Machine-learning estimates, not calculations

{"compound": "orthorhombic NiGe(001) grown on tetragonal Ga2Te5(121)", "method": "ML-r2SCAN+rVV10", "remark": "this method failed a lab check: work of separation", "work of separation [J/m²]": 1.09}
{"compound": "MoSi2-type OsAl2(101) grown on scheelite-type HfGeO4(112)", "method": "ML-r2SCAN+rVV10", "work of separation [J/m²]": 2.35}
{"compound": "hexagonal Cr2AlC(10-10) grown on orthorhombic BaPdS2(110)", "method": "ML-r2SCAN+rVV10", "remark": "this method failed a lab check: work of separation", "work of separation [J/m²]": 1.04}
{"compound": "rhombohedral PdCoO2(01-12) grown on orthorhombic PbZrO3(011)", "method": "ML-r2SCAN+rVV10", "remark": "this method failed a lab check: work of separation", "work of separation [J/m²]": 1.17}
{"compound": "orthorhombic ScGe(111) grown on orthorhombic Ru2Si(010)", "method": "ML-r2SCAN+rVV10", "work of separation [J/m²]": 3.22}
{"compound": "L12 VRh3(100) grown on B2 TiRe(100)", "method": "ML-r2SCAN+rVV10", "work of separation [J/m²]": 5.87}
{"compound": "tetragonal Zr5Te4(110) grown on PbFCl-type BaHCl(101)", "method": "ML-r2SCAN+rVV10", "remark": "this method failed a lab check: work of separation", "work of separation [J/m²]": 0.55}
{"compound": "hexagonal AuSn(10-11) grown on cubic V3Si(100)", "method": "ML-r2SCAN+rVV10", "work of separation [J/m²]": 2.91}
{"compound": "orthorhombic SrSn(010) grown on hexagonal PtSn(10-11)", "method": "ML-r2SCAN+rVV10", "work of separation [J/m²]": 1.73}
{"compound": "hexagonal YGa2(0001) grown on hexagonal Y5Ge3(0001)", "method": "ML-r2SCAN+rVV10", "work of separation [J/m²]": 2.21}
{"compound": "tetragonal Sr2Nb5O9(001) grown on hexagonal PdTe(0001)", "method": "ML-r2SCAN+rVV10", "work of separation [J/m²]": 1.21}
{"compound": "I4/mcm Hf2Ge(112) on C2/m TaTe2(20-1)", "method": "ML-r2SCAN+rVV10", "work of separation [J/m²]": 1.71}